monoclinic Nb2ZrZnO8 (P2, #3), Cl incorporated on the O sublattice
functional: ML-r2SCAN with HSE06 band edges
remark: further charges may be stable
charge-state transition level (+/0) referenced to the VBM: 3.98 eV

SrWB4 (Pbam), B vacancy
functional: ML-DD-RSH-CAM
remark: further charges may be stable
charge-state transition level (+/0) referenced to the VBM: 0.27 eV

tetragonal SnCdS2 (I-42d, #122), missing S atom
functional: ML-HSE06 hybrid DFT
remark: further charges may be stable
charge-state transition level (+/0) referenced to the VBM: 0.63 eV

triclinic W2Tb2O9 (P-1, #2), H interstitial defect
functional: ML-DD-RSH-CAM
remark: further charges may be stable; 4f levels left out
charge-state transition level (+/0) referenced to the VBM: 4.37 eV

orthorhombic ZnCdP4 (Cccm, #66), missing Cd atom
functional: ML-r2SCAN+rVV10 with HSE06 band edges
remark: further charges may be stable
charge-state transition level (+/0) referenced to the VBM: 0.10 eV

SrSO4 (P21/c), Br on O's site
functional: ML-r2SCAN with HSE06 band edges
remark: further charges may be stable
charge-state transition level (+/0) referenced to the VBM: 3.89 eV

hexagonal HfCaN2 (P63/mmc, #194), missing N atom
functional: ML-HSE06 hybrid DFT
remark: further charges may be stable
charge-state transition level (+/0) referenced to the VBM: 1.57 eV

orthorhombic SnSc2O5 (Pnnm, #58), Sc-on-Sn antisite
functional: ML-r2SCAN with HSE06 band edges
remark: further charges may be stable
charge-state transition level (+/0) referenced to the VBM: 0.79 eV